Estimates, from a fitted model

# ML-estimated formation enthalpy [eV/atom]
Sr2As, -1.0
ferric iodide (FeI<sub>3</sub>), -0.30
RhOs, 0.00
Co2Mo4C, -0.06
sodium lutetium fluoride (NaLuF<sub>4</sub>), -4.0
EuScSIBr<sub>2</sub>, -2.1
rhombohedral Ca<sub>6</sub>Ir<sub>2</sub>N<sub>6</sub>O [No. 148], -1.1
K<sub>6</sub>CoS<sub>4</sub>, -1.2
Ni<sub>2</sub>BiI<sub>3</sub>Br<sub>4</sub>, -0.51
Mo<sub>1.82</sub>Pt<sub>0.18</sub>, -0.04
LiSn<sub>3</sub>, -0.22
hexagonal Cs<sub>2</sub>LiN [No. 191], -0.14
Yb2Zr2O7, -3.8
As2F12Fe, -2.3
cubic HfAl<sub>1.13</sub>Zn<sub>1.87</sub> [No. 221], -0.42
monoclinic Li<sub>2</sub>MnSeO<sub>5</sub> [No. 15], -1.8
diantimony pentasulfide (Sb<sub>2</sub>S<sub>5</sub>), -0.21
KRbCd2Br6, -1.5
Ga<sub>2</sub>Rh, -0.57
BaTm2CoO5, -3.2
H<sub>3</sub>K<sub>3</sub>O<sub>9</sub>Sb<sub>2</sub>Zn, -1.7
Ag2Be3Bi6Se13, -0.41
FeBi<sub>3</sub>, 0.10
Lu<sub>2</sub>Ag<sub>3</sub>PSe<sub>2</sub>O<sub>11</sub>, -1.9
MgSi2, -0.03
Se<sub>0.8</sub>Te<sub>0.2</sub>, -0.01
Rb<sub>2</sub>Au, -0.19
C7N8, 0.36
NdMgZnBrO<sub>3</sub>, -2.8
TiV3, -0.04
Ca3Fe2Ti3O12 [Ia-3d], -3.0
RuAu<sub>2</sub>, 0.22